## Zr6Zn14Cu7 (Cmmm)
ML-r2SCAN results
L* value: 80

## ZrNi2Fe (I-4m2)
ML-r2SCAN results
L* value: 80

## Y3GaPt2ZnAu2 (Amm2)
ML-r2SCAN results
L* value: 75

## Ti4GeO (I41md)
ML-r2SCAN results
L* value: 77

## IrBaSb (P213)
ML-r²SCAN+rVV10 results
L* value: 75

## Y3Tl5 (Cmcm)
ML-r2SCAN results
L* value: 81

## Pt2RhGe4 (C2/m)
ML-r2SCAN results
L* value: 78

## B3C3N2 (P-4m2)
ML-r2SCAN results
L* value: 49

## Co4Mn3Al (I4/mmm)
ML-r2SCAN results
L* value: 75

## SrY3Mg2 (P4/mmm)
ML-r2SCAN results
L* value: 79

## AlAu2Y6 (Immm)
ML-r2SCAN results
L* value: 79